Surrogate-model predictions for known or invented materials (not calculations)

- LiTiCoSn (space group F-43m), neutral Sn vacancy, Sn-rich: ML-r2SCAN ΔEf 4.1 eV
- amorphous Zr74Hf13La13 oxide: ML-r2SCAN (remark: a learned potential made the glass) total dielectric constant (electronic + ionic) 24
- Cs2AlOHF5 (space group P2, No. 3), interstitial F: ML-DD-RSH-CAM (remark: further charges may be stable) transition level ε(−/0) measured from the VBM 4.6 eV
- BaPbGe2S6 (space group Pmn21, No. 31): ML-HSEsol (remark: without LO-TO splitting) highest phonon wavenumber at q = 0 (without LO–TO splitting) 456 cm⁻¹
- Mg6NiMnO8 (space group P4/mmm, No. 123): ML-r2SCANh enthalpy of formation -2.7 eV per atom
- InAlTe3 (space group Cc), Te on Al's site: ML-r2SCAN+rVV10 with HSE06 band edges (remark: further charges may be stable) transition level ε(−/0) measured from the VBM 0.6 eV
- Al18TePd7Pt3 (space group Cm, No. 8): ML-r2SCAN bulk modulus 125 GPa
- Sm3YPt4O14 (space group R-3m, No. 166), (01-18) slab, from the bulk band edges: ML-HSE06 (remark: 4f levels left out) VBM depth below vacuum 5.9 eV
- Ni(111)/BeO(10−10) (wurtzite type): ML-r2SCAN+rVV10 (remark: this method failed a lab check) work of separation 0.9 J/m2
- β-(Al0.625Ga0.375)2O3/β-(Al0.25Ga0.75)2O3 heterojunction, pseudomorphic on β-Al1.25Ga0.75O3(−201): an ML model of a dielectric-dependent hybrid with spin–orbit coupling (remark: this method failed a lab check) ΔEc (second layer relative to the first layer) -0.7 eV
- ZnO(000-1)/MgPd interface: ML-r2SCAN interfacial energy -0.9 J/m2
- 3C-SiC(001)/Fe2P interface: ML-r2SCAN with HSE06 band edges (remark: this method failed a lab check) φBn 0.4 eV
- ZrTaSn (space group I4/mmm, No. 139), (213) slab: ML-r2SCAN surface energy σ 1.9 J/m2
- FeHC5S4 (space group C2/m, No. 12): ML-r2SCAN+U and HSE06 static dielectric constant 6.5
- NaTa(PO4)2 (space group C2/m, No. 12): ML-r2SCAN (remark: without LO-TO splitting) highest phonon wavenumber at q = 0 (without LO–TO splitting) 1277 cm⁻¹
- monolayer SnSe on PtTe2: ML-r2SCAN+rVV10 with HSE06 band edges (remark: this method failed a lab check) φBn 0.9 eV
- cadmium diarsenide (CdAs2) (space group P43212, No. 96), substitutional Si impurity at the As site: an ML model of the study of a defect (r2SCAN, against HSE06's band edges) (remark: further charges may be stable) defect formation energy at mid-gap under the most favorable growth conditions 1.2 eV
- amorphous SiO2/HfO2 with an oxide layer of 75% Gd and 25% Pm: ML-r2SCAN (remark: a learned potential made the glass; this method failed a lab check; the HfO2 is largely crystalline) ΔVt -0.48 V
- Pm-3m HfRu(110) on P-3m1 MgI2(0001): ML-r2SCAN+rVV10 (remark: this method failed a lab check) work of separation 0.5 J/m2
- CoInGa4 (space group P21/m, No. 11): ML-r2SCAN estimated band-gap energy 0.0 eV
- NaI(100) (Fm-3m)/TcP3(100) (Pnma) heterostructure: ML-r2SCAN+rVV10 with HSE06 band edges ΔEv (film relative to the substrate) -1.4 eV
- AlAs0.1875P0.1875Sb0.625/InP on InP(001): ML-HSE06 with spin–orbit coupling (remark: this method failed a lab check) ΔEv (first layer relative to the second layer) 0.5 eV
- Hg8Mg15SnSe8S16 (space group P1): ML-r2SCAN+rVV10 shear elastic modulus 15 GPa
- amorphous SiO2/HfO2 with a mixed-oxide dipole layer (50% Sc, 50% Ho, 10.9×10¹⁴ cations/cm²): ML-r2SCAN (remark: a learned potential made the glass; this method failed a lab check; the HfO2 is largely crystalline) ΔVt -0.24 V